Machine-learning estimates, not calculations

Formula  Space group  Case  Method  Remark  Result
wurtzite AlN  P63mc  substitutional Be on the Al site directly beside P substituting for N  ML-HSE06  shallow levels aren't counted  transition level above valence band (+1/0) 1.39 eV
SiO2  P3221  N in interstitial configuration [+1], α-quartz  ML-predicted r2SCAN  -  hopping barrier for long-range diffusion 1.51 eV
2H-MoS2  -  F-on-S substitution with interstitial Fe as its nearest neighbour  estimated HSE06  shallow levels aren't counted  0/-1 level, VBM-referenced 1.34 eV
monoclinic ZrO2  P21/c  Mo_Zr-Y_Zr complex  ML-HSE06  -  binding energy (positive if they attract) (Fermi level at the host's own trapped hole's level) 0.11 eV
SiC  -  Hf_int in charge state +2, 3C  ML-estimated r2SCAN  -  energy barrier for diffusion (excluding formation) 1.97 eV
zinc-blende InP  F-43m  Li interstitial beside S on the P site  estimated HSE06  -  binding energy (positive if they attract) (S_P(+1) + Li_i(+1) + 2 e⁻ → S_P–Li_i(0)) -0.44 eV
diamond cubic Si  Fd-3m  P_Si-Na_i pair  surrogate HSE06  -  reaction energy gain for P_Si(+1) + Na_i(+1) + 2 e⁻ → P_Si–Na_i(0) 0.07 eV
wurtzite BeO  P63mc  Sr at a site normally held by Be in the first coordination shell of K occupying one Be site  ML-estimated HSE06  -  pair binding energy (K_Be(0) + Sr_Be(0) → K_Be–Sr_Be(0)) 0.97 eV